Surrogate-model predictions

{"formula": "cubic As1 B1", "sg": "F-43m", "case": "Ti–vacancy pair moving on the B sublattice, zinc-blende, -4 charge state", "xc": "surrogate DFT (r2SCAN)", "migration barrier [eV]": 3.68}
{"formula": "GeO2", "sg": "P3121", "case": "Mo migration by the interstitial mechanism, α-quartz, charge +4", "xc": "surrogate DFT (r2SCAN)", "migration barrier [eV]": 1.41}
{"formula": "ZrO2", "sg": "P42/nmc", "case": "Ag migration by the interstitial mechanism, tetragonal, charge +1", "xc": "ML-estimated DFT (r2SCAN)", "migration barrier [eV]": 1.64}
{"formula": "trigonal La2 O3", "sg": "P-3m1", "case": "C diffusing interstitially, hexagonal, +2 charge state", "xc": "ML-estimated DFT (r2SCAN)", "migration barrier [eV]": 1.44}
{"formula": "hexagonal C1 Si1", "sg": "P63mc", "case": "Fe–vacancy pair moving on the Si sublattice, 4H, -2 charge state", "xc": "ML-hybrid DFT (HSE06)", "migration barrier [eV]": 3.72}
{"formula": "cubic Al5 O12 Y3", "sg": "Ia-3d", "case": "Hf diffusing interstitially, garnet, +4 charge state", "xc": "estimated DFT (r2SCAN)", "migration barrier [eV]": 1.7}
{"formula": "ZnSe", "sg": "F-43m", "case": "Sn migration by the interstitial mechanism, zinc-blende, charge +4", "xc": "ML-estimated DFT (r2SCAN)", "migration barrier [eV]": 1.71}
{"formula": "rhombohedral Li1 O3 Ta1", "sg": "R3c", "case": "Lu diffusing interstitially, rhombohedral, +3 charge state", "xc": "surrogate DFT (r2SCAN)", "migration barrier [eV]": 3.22}
{"formula": "monoclinic Al2 O3", "sg": "C2/m", "case": "Mg diffusing interstitially, θ-phase, neutral", "xc": "ML-predicted hybrid DFT (HSE06)", "migration barrier [eV]": 0.52}
{"formula": "monoclinic Ga2 O3", "sg": "C2/m", "case": "Lu diffusing interstitially, β-phase, +3 charge state", "xc": "estimated DFT (r2SCAN)", "migration barrier [eV]": 1.24}
{"formula": "GaAs", "sg": "F-43m", "case": "Ni migration by the interstitial mechanism, zinc-blende, charge +2", "xc": "ML-DFT (r2SCAN)", "migration barrier [eV]": 0.64}
{"formula": "cubic In2 O3", "sg": "Ia-3", "case": "C diffusing interstitially, bixbyite, +4 charge state", "xc": "ML-estimated DFT (r2SCAN)", "migration barrier [eV]": 1.74}
{"formula": "Sc2O3", "sg": "Ia-3", "case": "B migration by the interstitial mechanism, bixbyite, charge +1", "xc": "ML-predicted hybrid DFT (HSE06)", "migration barrier [eV]": 1.67}
{"formula": "YF3", "sg": "Pnma", "case": "W migration by the interstitial mechanism, orthorhombic, charge 0", "xc": "ML-DFT (r2SCAN)", "migration barrier [eV]": 1.14}
{"formula": "hexagonal Be1 O1", "sg": "P63mc", "case": "P–vacancy pair moving on the Be sublattice, wurtzite, +1 charge state", "xc": "surrogate DFT (r2SCAN)", "migration barrier [eV]": 2.84}
{"formula": "cubic Mg1 O1", "sg": "Fm-3m", "case": "N diffusing interstitially, rock-salt, +3 charge state", "xc": "surrogate DFT (r2SCAN)", "migration barrier [eV]": 1.36}